ML-r2SCAN+rVV10 with HSE06 band edges predicts that the PtGeSe(010)/ZrOS(110) heterointerface has a valence band offset of PtGeSe with respect to ZrOS of 1.10 eV.
ML-r2SCAN meta-GGA predicts that Ba₅IrI₄ in I4/m, #87 has a modulus of rigidity of 10.1 GPa.
ML-r2SCAN+rVV10 predicts that Hf₆BiTe in P4/mmm, #123 has an orientation-averaged linear expansion coefficient α(300 K) of 9.2 ×10⁻⁶ K⁻¹.
ML-r2SCAN meta-GGA gives the (202̄1) Zn₃Ga₂N₄ surface in P6₃/mmc, #194 an ionisation energy of 4.67 eV.